A fitted model's guesses for possibly hypothetical materials:

Crystal  Space group  Case  Functional  Remark  Result
Sr2CuO2Br  R-3m  Cl on O's site  ML-DD-RSH-CAM  further charges may be stable  donor level (+/0) above Ev 4.18 eV
cubic Y2Ni2O7(310) surface  Fd-3m, No. 227  -  ML-r²SCAN  -  E_surf 1.69 J/m^2